{"formula": "rhombohedral Al3Cu3Sb2O14(01-15)", "sg": "No. 160", "case": "from the bulk band edges", "xc": "ML-r2SCAN", "valence band maximum below the vacuum level [eV]": 7.26}